- ScRu–InAlAs₂(110) interface: ML-DFT (r2SCAN) interfacial energy -0.42 J m-2
- PdSi–6H-SiC(0001) interface: ML-DFT (r2SCAN) interfacial energy 1.59 J m-2
- Nb₅Te₄–ZnO(0001) interface: ML-DFT (r2SCAN) interfacial energy -0.43 J m-2
- LaOs₂–β-Ga₂O₃(100) interface: ML-DFT (r2SCAN) interfacial energy -2.99 J m-2
- HfAl₃–AlGaSb₂(110) interface: ML-DFT (r2SCAN) interfacial energy 1.14 J m-2
- Ni₂Si–Ga₂AsP(110) interface: ML-DFT (r2SCAN) interfacial energy 1.39 J m-2
- TaAl₃–Ga₂AsSb(001) interface: ML-DFT (r2SCAN) interfacial energy 1.19 J m-2
- Zr–4H-SiC(0001) interface: ML-DFT (r2SCAN) interfacial energy -0.42 J m-2
- LaZn–Si(001) interface, with interfacial Ge: ML-DFT (r2SCAN) interfacial energy -0.59 J m-2
- Ru₂Si–InAlP₂(001) interface: ML-DFT (r2SCAN) interfacial energy 0.73 J m-2
- LaRh2 on GaAs(001): ML-DFT (r2SCAN) interfacial energy -0.27 J m-2
- Ag₃Sn–InAlAs₂(001) interface: ML-DFT (r2SCAN) interfacial energy 0.63 J m-2
- ScPd₂Ga–BP(110) interface: ML-DFT (r2SCAN) interfacial energy 1.29 J m-2
- MoAl₅–GaN(0001) interface: ML-DFT (r2SCAN) interfacial energy -0.63 J m-2
- PtGe₂–AlSb(001) interface: ML-DFT (r2SCAN) interfacial energy 0.28 J m-2
- Ti₂Cu₃–Si(001) interface: ML-DFT (r2SCAN) interfacial energy -0.33 J m-2
- HfGe2 on SiGe(110): ML-DFT (r2SCAN) interfacial energy 1.05 J m-2
- Hf2Cu on AlGaSb2(110): ML-DFT (r2SCAN) interfacial energy 0.32 J m-2
- YPd₃–ZnS(110) interface: ML-DFT (r2SCAN) interfacial energy 0.14 J m-2
- ZrRuSi on ZnO(000-1): ML-DFT (r2SCAN) interfacial energy -2.55 J m-2
- Pb on InGaP2(110): ML-DFT (r2SCAN) interfacial energy 0.54 J m-2
- PtGa₂–GaN(101̄0) interface: ML-DFT (r2SCAN) interfacial energy 1.44 J m-2
- HfGe₂–Si(001) interface, with interfacial Ca: ML-DFT (r2SCAN) interfacial energy 0.57 J m-2
- W₅Si₃–GaN(101̄0) interface: ML-DFT (r2SCAN) interfacial energy 1.83 J m-2